{"compound": "Al₂Te₂S", "space_group": "#20", "system": "S monovacancy", "method": "ML-DD-RSH-CAM", "remark": "further charges may be stable", "trap level E_t − E_v (0/-) [eV]": 2.41}
{"compound": "Ba5SeS4", "space_group": "Immm", "system": "S on Ba's site", "method": "ML-r²SCAN with HSE06 band edges", "remark": "further charges may be stable", "trap level E_t − E_v (0/-) [eV]": 1.61}
{"compound": "Na₃SbO₄ (trisodium antimonate)", "space_group": "#7", "system": "Sb interstitial", "method": "ML-r²SCAN with HSE06 band edges", "remark": "further charges may be stable", "trap level E_t − E_v (0/-) [eV]": 3.52}
{"compound": "Cu2ZnSiTe3S", "space_group": "Cm", "system": "Fe on Si's site", "method": "ML-r²SCAN with HSE06 band edges", "remark": "further charges may be stable", "trap level E_t − E_v (0/-) [eV]": 0.24}
{"compound": "Ag₂InBSe₄", "space_group": "#82", "system": "Br dopant on a Se site", "method": "ML-DD-RSH-CAM", "remark": "further charges may be stable", "trap level E_t − E_v (0/-) [eV]": 1.92}
{"compound": "NaNbO₂", "space_group": "#194", "system": "Na monovacancy", "method": "ML-HSE06", "remark": "further charges may be stable", "trap level E_t − E_v (0/-) [eV]": 0.05}
{"compound": "Al₄SiO₈", "space_group": "#12", "system": "Si interstitial", "method": "ML-HSE06", "remark": "further charges may be stable", "trap level E_t − E_v (0/-) [eV]": 5.75}
{"compound": "CdSiP₂ (cadmium silicon diphosphide)", "space_group": "#122", "system": "Al dopant on a Si site", "method": "ML-r²SCAN with HSE06 band edges", "remark": "further charges may be stable", "trap level E_t − E_v (0/-) [eV]": 0.04}